Estimates for ideal, clean interfaces

Crystal  Theory  Remark  Result
film of R-3c Ti2O3(0001) on P-3m1 Nd2O3(0001)  ML-estimated r2SCAN+rVV10  this method failed a lab check: work of separation  work per unit area to separate the interface into two free surfaces 1.69 J m⁻²
Fm-3m HfB12(110) on Pnma GeS(001)  ML-estimated r2SCAN+rVV10  this method failed a lab check: work of separation  work per unit area to separate the interface into two free surfaces 1.33 J m⁻²
R-3m Bi(01-12) on I4/mmm ZrH2(112)  ML-estimated r2SCAN+rVV10  -  work per unit area to separate the interface into two free surfaces 1.55 J m⁻²
film of Pm-3m YAg(100) on Fm-3m NbN(100)  ML-estimated r2SCAN+rVV10  -  work per unit area to separate the interface into two free surfaces 2.82 J m⁻²
K(110) on LaAlO3(10−10) (rhombohedral perovskite structure)  ML-estimated r2SCAN+rVV10  this method failed a lab check: a work of adhesion's change between two substrates  reversible work per unit area to separate the interface into two free surfaces 0.53 J m⁻²
film of Fm-3m LaH2(111) on I4/mcm Hf2Ge(112)  ML-estimated r2SCAN+rVV10  -  work per unit area to separate the interface into two free surfaces 2 J m⁻²
film of P42/mnm RuIn3(001) on R-3m B(01-12)  ML-estimated r2SCAN+rVV10  -  work per unit area to separate the interface into two free surfaces 2.81 J m⁻²
film of R-3m MoB2(10-14) on Fdd2 Sr3As4(010)  ML-estimated r2SCAN+rVV10  this method failed a lab check: work of separation  work per unit area to separate the interface into two free surfaces 1.75 J m⁻²
film of P6/mmm SrAg5(0001) on Cmcm NiB(111)  ML-estimated r2SCAN+rVV10  -  work per unit area to separate the interface into two free surfaces 2.31 J m⁻²
film of Fm-3m Au(100) on R32 Ni3S2(10-11)  ML-estimated r2SCAN+rVV10  -  work per unit area to separate the interface into two free surfaces 1.62 J m⁻²
film of F-43m CuBr(110) on P-42m AgIn5Se8(001)  ML-estimated r2SCAN+rVV10  -  work per unit area to separate the interface into two free surfaces 0.21 J m⁻²
Pm-3m Ni3Si(100) on P21/m Nb2Se3(10-1)  ML-estimated r2SCAN+rVV10  -  work per unit area to separate the interface into two free surfaces 2.11 J m⁻²
film of P6/mmm TaB2(0001) on I4/mcm CoSn2(100)  ML-estimated r2SCAN+rVV10  -  work per unit area to separate the interface into two free surfaces 2.95 J m⁻²
film of Fd-3m LuRh2(110) on Fm-3m Cu(110)  ML-estimated r2SCAN+rVV10  -  work per unit area to separate the interface into two free surfaces 4.19 J m⁻²
film of Fm-3m Cu(111) on F-43m CdSe(111)A  ML-estimated r2SCAN+rVV10  this method failed a lab check: work of separation  work per unit area to separate the interface into two free surfaces 1.03 J m⁻²
film of Pm-3m Ti3InN(100) on I-42d ZnSnAs2(100)  ML-estimated r2SCAN+rVV10  this method failed a lab check: work of separation  work per unit area to separate the interface into two free surfaces 2.73 J m⁻²
film of P-6m2 ZrTe(11-20) on Pm-3m AuZn(110)  ML-estimated r2SCAN+rVV10  -  work per unit area to separate the interface into two free surfaces 1.65 J m⁻²
film of P4/nmm HfSiS(001) on Pnma ScAlO3(001)  ML-estimated r2SCAN+rVV10  this method failed a lab check: work of separation  work per unit area to separate the interface into two free surfaces 0.64 J m⁻²
film of Pm-3m TiRu(100) on Fm-3m PbSe(100)  ML-estimated r2SCAN+rVV10  this method failed a lab check: work of separation  work per unit area to separate the interface into two free surfaces 2.39 J m⁻²
film of I4/mcm CoSn2(110) on P63/mmc Ti(10-11)  ML-estimated r2SCAN+rVV10  -  work per unit area to separate the interface into two free surfaces 3.42 J m⁻²
6H SiC(10-10) on Fm-3m LiI(100)  ML-estimated r2SCAN+rVV10  -  work per unit area to separate the interface into two free surfaces 0.71 J m⁻²
film of I4/mcm Ta5Ge3(101) on Im-3m Nb(110)  ML-estimated r2SCAN+rVV10  -  work per unit area to separate the interface into two free surfaces 3.99 J m⁻²
film of P6/mmm MgB2(10-11) on P42/m PdS(001)  ML-estimated r2SCAN+rVV10  this method failed a lab check: work of separation  work per unit area to separate the interface into two free surfaces 2.25 J m⁻²
film of Im-3m Li(110) on R-3m B(11-20)  ML-estimated r2SCAN+rVV10  this method failed a lab check: work of separation  work per unit area to separate the interface into two free surfaces 3.32 J m⁻²
film of Pm-3n Mo3Si(100) on Pn-3m Ag2O(100)  ML-estimated r2SCAN+rVV10  this method failed a lab check: work of separation  work per unit area to separate the interface into two free surfaces 3.9 J m⁻²
film of P63/mmc Nb4AlC3(0001) on I41/amd TiO2(112)  ML-estimated r2SCAN+rVV10  this method failed a lab check: work of separation  work per unit area to separate the interface into two free surfaces 2.21 J m⁻²
CuAu(101)/Zr-terminated SrZrO3(101) (orthorhombic perovskite structure) interface  ML-estimated r2SCAN+rVV10  this method failed a lab check: a work of adhesion's change between two substrates  reversible work per unit area to separate the interface into two free surfaces 0.95 J m⁻²
film of Immm Nb3B4(001) on Pnma YF3(010)  ML-estimated r2SCAN+rVV10  this method failed a lab check: work of separation  work per unit area to separate the interface into two free surfaces 0.9 J m⁻²
film of P63/mmc Ta4AlC3(0001) on P63/mcm Hf5Ge3(10-11)  ML-estimated r2SCAN+rVV10  -  work per unit area to separate the interface into two free surfaces 3.76 J m⁻²
film of Fd-3m TiW(111) [bcc (111)] on P-3m1 CaZn2P2(0001)  ML-estimated r2SCAN+rVV10  this method failed a lab check: work of separation  work per unit area to separate the interface into two free surfaces 2.89 J m⁻²
film of P4/nmm BiOBr(001) on Pnma SrSnO3(101)  ML-estimated r2SCAN+rVV10  -  work per unit area to separate the interface into two free surfaces 0.44 J m⁻²
film of I4/mmm ZrAl3(001) on Aem2 Bi2TeO5(100)  ML-estimated r2SCAN+rVV10  this method failed a lab check: work of separation  work per unit area to separate the interface into two free surfaces 1.01 J m⁻²